ML-r²SCAN predicts that Y₁₁Lu₅Se₁₂O₁₂ (space group P1) has a hole eff. mass of 1.0 m_e. ML-r²SCAN+rVV10 predicts that Cs₈P₇H₈ (space group P31m) has a hole eff. mass of 6 m_e.